compound & space group & method & static dielectric constant \\
\hline
trigonal VIn₂GaSe₈ & P3, #143 & ML-r2SCANh & 14 \\
trigonal SrAg₂MgSb₂O₈ & P-3, #147 & ML-r2SCAN meta-GGA & 13 \\
Pb3Cu3WO6(PO4)2 & P321 & ML-r2SCAN meta-GGA & 25 \\
monoclinic CsAsPRhS₇ & C2, #5 & ML-r2SCAN and r2SCAN+rVV10 & 8 \\
Na3FeS3 & P21/c & ML-r2SCAN+rVV10 and HSE06 & 9 \\
trigonal LiRhSe₂ & P-3m1, #164 & ML-r2SCAN meta-GGA & 21 \\
MgSn2O5 & C2/c & ML-r2SCAN meta-GGA & 11 \\
Ca4OI6 & P63mc & ML-r2SCAN and r2SCAN+rVV10 & 9 \\